Values estimated by a neural network (not calculations).

1. tetragonal NiPt2Ti2 in P4/mbm, No. 127: ML-r2SCAN plasma energy ħω_p 3.6 eV
2. rhombohedral BaPbHf2B4O12 in R32, No. 155: ML-r2SCAN shear modulus G 42 GPa
3. non-crystalline Si-Ta-Sc-Y-O-N (cation ratio Si:Ta:Sc:Y = 38:30:24:8, N/(N+O) = 0.23): an ML model of a learned potential ρ 4.9 g/cm3
4. monolayer PtS2 on AuIn2(111): ML-r2SCAN+rVV10 with HSE06 band edges (remark: this method failed a lab check) Ec − EF at the interface 0.8 eV
5. La5Ir5Zn2 in C2/m: ML-r2SCAN plasma energy ħω_p 2.4 eV
6. trigonal Eu2O2S in P-3m1, No. 164, (0001) facet: ML-PBEsol work function Φ 5.0 eV
7. Re in contact with InGaP2 (001): ML-r2SCAN interfacial energy 1.0 J/m^2
8. NbSn2 in contact with ZnO (000-1): ML-r2SCAN with HSE06 band edges (remark: this method failed a lab check) Ec − EF at the interface 0.6 eV
9. hexagonal Ga4SiC4 in P63mc, No. 186: ML-HSE06 predicted Eg 1.6 eV
10. KTaO3/NaSbO3, strained to LaYO3 (001): an ML model of a dielectric-dependent hybrid with spin–orbit coupling (remark: this method failed a lab check) valence band offset Ev(KTaO3) − Ev(NaSbO3) 0.3 eV
11. monoclinic Al3YCaO7 in P21, No. 4, V(Y) center, growth conditions most conducive to defect formation: ML-r2SCAN with HSE06 band edges (remark: further charges may be stable) formation energy for EF in the middle of the band gap 2.9 eV
12. monoclinic HfGaCaN3 in P21, No. 4: ML-r2SCAN lattice contribution to the thermal conductivity at 300 K (directional average, single isotope per element, r2SCAN + BTE) 11 W m-1 K-1
13. Al2Cu3Ni3Mo in P3m1: ML-r2SCAN shear modulus G 65 GPa
14. orthorhombic Sn3BN5 in Pbam, No. 55: ML-HSEsol predicted Eg 1.9 eV
15. NbSn2 in contact with GaN (000-1): ML-r2SCAN with HSE06 band edges (remark: this method failed a lab check) Ec − EF at the interface 1.6 eV
16. ZrTiTe4 in bilayer form: ML-r2SCAN+rVV10 (remark: this method failed a lab check) ideal work of separation 0.34 J/m^2